Surrogate-model predictions

Within estimated r2SCAN+rVV10, a hexagonal Ti<sub>2</sub>GaC(0001)/hexagonal LiO(0001) junction (remark: this method failed a lab check: work of separation) is found to have an ideal work of separation of 10.85 J m-2.
I41md TaP(101) on Pm-3m YPd3(111) was studied in estimated r2SCAN+rVV10, where its ideal work of separation equals 2.96 J m-2.
a cubic Ir(111)/orthorhombic PbBi<sub>2</sub>S<sub>4</sub>(001) junction was studied in estimated r2SCAN+rVV10 (remark: this method failed a lab check: work of separation), where its ideal work of separation equals 2.03 J m-2.
Within estimated r2SCAN+rVV10, a body-centered tetragonal In(101)/Ruddlesden-Popper Ba<sub>2</sub>ZrS<sub>4</sub>(001) junction (remark: this method failed a lab check: work of separation) is found to have an ideal work of separation of 0.61 J m-2.
P63/mmc Ti3Al(20-21) on Pm-3m ThRh3(111) was studied in estimated r2SCAN+rVV10, where its ideal work of separation equals 4.48 J m-2.
Within estimated r2SCAN+rVV10, Ru(0001) on Ti-ended Ti2AlN(0001) (211 MAX structure) (remark: this method has passed no lab check, and failed one on pairs that react) is found to have an ideal work of separation of 5.89 J m-2.
Pnma NiSi(111) on P-3m1 MgCl2(0001) was studied in estimated r2SCAN+rVV10 (remark: this method failed a lab check: work of separation), where its ideal work of separation equals 0.37 J m-2.
Within estimated r2SCAN+rVV10, a hexagonal AlN(10-10)/pyrochlore La<sub>2</sub>Zr<sub>2</sub>O<sub>7</sub>(110) junction is found to have an ideal work of separation of 1.29 J m-2.
a cubic Pd<sub>3</sub>Sn(111)/cubic Co<sub>2</sub>MnSi(110) junction was studied in estimated r2SCAN+rVV10, where its ideal work of separation equals 3.4 J m-2.
Within estimated r2SCAN+rVV10, a CsCl-type ThTe(110)/trigonal Ag<sub>2</sub>BaS<sub>2</sub>(0001) junction (remark: this method failed a lab check: work of separation) is found to have an ideal work of separation of 1.19 J m-2.
P42/nmc ZrO2(001) on P4/nmm LaOBr(001) was studied in estimated r2SCAN+rVV10, where its ideal work of separation equals 0.29 J m-2.
Within estimated r2SCAN+rVV10, a defect chalcopyrite ZnIn<sub>2</sub>Se<sub>4</sub>(100)/cubic AlAs(110) junction is found to have an ideal work of separation of 0.6 J m-2.
a cubic NiMnSb(110)/orthorhombic PtGe<sub>2</sub>(110) junction was studied in estimated r2SCAN+rVV10, where its ideal work of separation equals 1.96 J m-2.
Within estimated r2SCAN+rVV10, a fcc Ag(111)/cubic TmAu(111) junction is found to have an ideal work of separation of 2.2 J m-2.
an ε-ZnO<sub>2</sub>H<sub>2</sub>(001)/rhombohedral Ga<sub>7</sub>Te<sub>10</sub>(01-12) junction was studied in estimated r2SCAN+rVV10, where its ideal work of separation equals 0.68 J m-2.
Within estimated r2SCAN+rVV10, an oP<sub>10</sub>-CrB<sub>4</sub>(101)/kesterite Cu<sub>2</sub>ZnSnS<sub>4</sub>(100) junction (remark: this method failed a lab check: work of separation) is found to have an ideal work of separation of 1.8 J m-2.
R-3m Bi2Te2S(0001) on Fm-3m PbF2(111) was studied in estimated r2SCAN+rVV10, where its ideal work of separation equals 0.33 J m-2.
a hexagonal WSe<sub>2</sub>(0001)/β-KBiS<sub>2</sub>(11-20) junction was studied in estimated r2SCAN+rVV10, where its ideal work of separation equals 0.33 J m-2.
Within estimated r2SCAN+rVV10, a hexagonal V<sub>2</sub>AlC(10-10)/bcc Na(110) junction is found to have an ideal work of separation of 0.91 J m-2.
a hexagonal TiB<sub>2</sub>(10-11)/rhombohedral CaMgC<sub>2</sub>O<sub>6</sub>(21-34) junction was studied in estimated r2SCAN+rVV10 (remark: this method failed a lab check: work of separation), where its ideal work of separation equals 0.76 J m-2.
a rhombohedral MoS<sub>2</sub>(0001)/tetragonal SrMoO<sub>4</sub>(101) junction was studied in estimated r2SCAN+rVV10, where its ideal work of separation equals 0.33 J m-2.
Within estimated r2SCAN+rVV10, a fcc Al(110)/cubic LaMg<sub>2</sub>(100) junction is found to have an ideal work of separation of 2.34 J m-2.
a trigonal HfTe<sub>2</sub>(0001)/orthorhombic Ti<sub>9</sub>Se<sub>2</sub>(100) junction was studied in estimated r2SCAN+rVV10, where its ideal work of separation equals 1.6 J m-2.
a B2 TiRe(100)/rhombohedral RbTbSe<sub>2</sub>(0001) junction was studied in estimated r2SCAN+rVV10 (remark: this method failed a lab check: work of separation), where its ideal work of separation equals 0.62 J m-2.
Within estimated r2SCAN+rVV10, a monoclinic Pt<sub>3</sub>Si(10-1)/cubic ScAs(100) junction is found to have an ideal work of separation of 1.9 J m-2.
a rhombohedral ZnSnF<sub>6</sub>(01-12)/hexagonal AlN(11-20) junction was studied in estimated r2SCAN+rVV10, where its ideal work of separation equals 2.41 J m-2.
Within estimated r2SCAN+rVV10, Fm-3m Rh(111) on I41/a BaMoO4(101) (remark: this method failed a lab check: work of separation) is found to have an ideal work of separation of 0.85 J m-2.
Within estimated r2SCAN+rVV10, a fcc Co(100)/cubic YPd<sub>3</sub>(111) junction is found to have an ideal work of separation of 3.01 J m-2.
Within estimated r2SCAN+rVV10, Fd-3m La2Hf2O7(110) on F-43m GaN(110) is found to have an ideal work of separation of 1.02 J m-2.
Within estimated r2SCAN+rVV10, a trigonal SiO<sub>2</sub>(10-10)/CsCl-type TlCl(110) junction is found to have an ideal work of separation of 1.51 J m-2.
Within estimated r2SCAN+rVV10, an orthorhombic PdGe(111)/trigonal Ta<sub>2</sub>C(0001) junction is found to have an ideal work of separation of 4.1 J m-2.
a marcasite-type CuSe<sub>2</sub>(101)/pyrite-type PdSb<sub>2</sub>(110) junction was studied in estimated r2SCAN+rVV10, where its ideal work of separation equals 1.1 J m-2.